rhombohedral Al2O3(01-12)/BaS(100), coincidence cell 2
functional: ML-r²SCAN+rVV10 with HSE06 band edges
valence band offset Ev(Al2O3) − Ev(BaS): -2.24 eV

amorphous SiO2/HfO2 gate stack with 75% Mg–25% Be oxide dipole layer
functional: ML-r²SCAN
remark: a learned potential made the glass; this method failed a lab check; the HfO2 is largely crystalline
ΔVth: -0.259 V